# Estimates from a network trained on simulations for materials that may not exist (not first-principles results)

crystal & space group & case & theory & result \\
\hline
tetragonal BaDyCa$_4$Ru$_8$Au$_8$ & P$\bar{4}$2m & - & ML-DFT (r2SCAN) & mean atomic volume 20.2 Å3/atom \\
cubic Tl$_2$LiSbBr$_6$ & Fm$\bar{3}$m & - & ML-r²SCAN+rVV10 & E$_{CB2}$ − E$_{CB1}$ 0.79 eV \\
hexagonal Ca$_2$BaMg$_3$ & P$\bar{6}$m2 & - & ML-DFT (r2SCAN) & ħω_p (max) 3.45 eV \\
monoclinic NaGeO$_2$F & Pm & - & ML-r²SCAN+rVV10 & estimated minimum direct energy gap 2.73 eV \\
monoclinic SrAlGaSb$_2$O$_7$ & Cc & at 300 K & ML-DFT (r2SCAN) & median τ of heat-carrying phonons 11.9 ps \\
EuPtGaTe5 & C2/m & - & ML-DFT (r2SCAN) & energy advantage of parallel spin alignment over the best alternative arrangement -3 meV per magnetic atom \\
orthorhombic SrLaAl & Pnma & - & ML-DFT (r2SCAN) & lowest free-carrier plasma energy 0.49 eV \\
orthorhombic FeSeF$_7$ & Cmc2$_1$ & - & ML-r²SCAN+U+rVV10 & estimated slope of E$_g$ versus the natural logarithm of volume 0.37 eV \\
triclinic C$_{36}$H$_{34}$O$_2$ & P$\bar{1}$ & - & ML-r²SCAN+rVV10 shifted to the HSE06 gap & refractive index in the long-wavelength limit 1.85 \\
MgPtSeO6 & P-31c & - & ML-DFT (r2SCAN) & vibrational Helmholtz free energy at 200 K 73.5 meV/atom \\
monoclinic Sr$_5$MgS$_6$ & C2/m & - & ML-r²SCAN+rVV10 shifted to the HSE06 gap & direct absorption coefficient at 589 nm 0.0 per μm \\
Sr2CuAlO3S & P4/nmm & at 300 K & ML-DFT (r2SCAN) & phononic part of the thermal conductivity 3.7 W m⁻¹ K⁻¹ \\